O6Pa2Sr (P6_3/m) by ML-DFT-r2SCAN → K0 146 GPa
LiO13V6 (C2/m) by ML-r²SCAN+U → K0 125 GPa
BHo7Ir2Ni7Sn7 (P1) by ML-DFT-PBEsol → K0 114 GPa
Al12Mg2Pd4Pt2Ti (Cm) by ML-DFT-r2SCAN → K0 123 GPa
Al5Co12Fe8Ga3Mn3Zr (R-3m) by ML-DFT-r2SCAN → K0 167 GPa
GaGe2Ir2Nb2Rh (I-4m2) by ML-DFT-r2SCAN → K0 208 GPa
Ca2Cl9Cs2GeTl (Pmc2_1) by ML-r²SCAN+rVV10 → K0 24 GPa
In2Mg3Tm (P-62m) by ML-DFT-r2SCAN → K0 53 GPa
Ba3CaO9TiW (P6_3mc) by ML-DFT-r2SCAN → K0 102 GPa
BaLa2SbTe2 (P-3m1) by ML-r²SCAN+rVV10 → K0 49 GPa
Ni15P4Pt5 (I4_1/a) by ML-DFT-r2SCAN → K0 224 GPa
Mo3Nb4Ti (P4/mmm) by ML-DFT-r2SCAN → K0 198 GPa